- Ce2Co2SiAu3 (P3m1), Si and Co on each other's sites, charge: 0: ML-r2SCAN meta-GGA energy cost of swapping two nearby atoms 0.92 eV
- amorphous Fe₅₅N₂₂P₁₄Si₉: ML-r2SCAN meta-GGA (remark: a learned potential made the glass) density 6.11 g/cc
- hexagonal Hf₄GaN₂ (P6₃/mmc): ML-r2SCAN meta-GGA estimated band gap 0.00 eV
- tetragonal Ni₂B(110) deposited on tetragonal PbF₄(001): ML-r2SCAN+rVV10 with HSE06 band edges (remark: this method failed a lab check) electron Schottky barrier -0.09 eV
- tetragonal NaLi₂B₃O₆ (I-4m2): ML-r2SCAN meta-GGA ΔHf -2.48 eV atom⁻¹
- tetragonal DyBi₂O₄I (P4/mmm), Zr-on-Dy substitution: ML-r2SCAN with HSE06 band edges (remark: further charges may be stable; 4f levels left out) (0/-1) CTL above the VBM 2.58 eV
- Ta2AuC (Pbcn): ML-r2SCAN, quasi-harmonic to first order mean linear thermal expansion coefficient at 300 K from r2SCAN 6.7 ppm/°C
- (100)-oriented tetragonal RhAsO₄ surface (I4₁md), from the bulk band edges: ML-r2SCAN meta-GGA ionization energy 6.54 eV